Surrogate-model predictions

BN in #194, interstitial Cu (Cu(i)) diffusion, hexagonal, q = -1 by surrogate r²SCAN => migration barrier 0.15 eV
NiSi in #62, V(Si)-mediated Te(Si) diffusion, orthorhombic by estimated r²SCAN => migration barrier 1.87 eV
GeO2 in P42/mnm, S migration by the vacancy mechanism, rutile, on O's site, paired with a vacancy of O, charge 0 by surrogate r²SCAN => migration barrier 3.74 eV
Al5O12Y3 in #230, interstitial In (In(i)) diffusion, garnet, q = +3 by ML-estimated HSE06 => migration barrier 1.07 eV
O2Sn in #136, interstitial Zr (Zr(i)) diffusion, rutile, q = +2 by ML-estimated r²SCAN => migration barrier 1.28 eV
In2O3 in Ia-3, C migration by the interstitial mechanism, bixbyite, charge 0 by surrogate r²SCAN => migration barrier 2.14 eV
CaF2 in #225, interstitial Lu (Lu(i)) diffusion, fluorite-type, q = +1 by ML-HSE06 => migration barrier 1.74 eV
GaAs in F-43m, Cd migration by the vacancy mechanism, zinc-blende, on Ga's site, paired with a vacancy of Ga, charge -4 by estimated r²SCAN => migration barrier 2.05 eV
BeO in P63mc, Ru migration by the interstitial mechanism, wurtzite, charge +1 by ML-predicted r²SCAN => migration barrier 1.35 eV
C in #227, interstitial Cr (Cr(i)) diffusion, diamond-cubic, q = +3 by surrogate HSE06 => migration barrier 2 eV
BAs in F-43m, Au migration by the interstitial mechanism, zinc-blende, charge -1 by estimated HSE06 => migration barrier 1.21 eV
Ge, V(Ge)-mediated Co(Ge) diffusion, q = -1 by ML-estimated r²SCAN => migration barrier 1.08 eV